Properties predicted by machine learning

| Formula | Space group | Functional | CBM effective mass [m₀] |
|---|---|---|---|
| rhombohedral AgAl$_{15}$O$_{24}$ | R3 | ML-r2SCAN | 10 |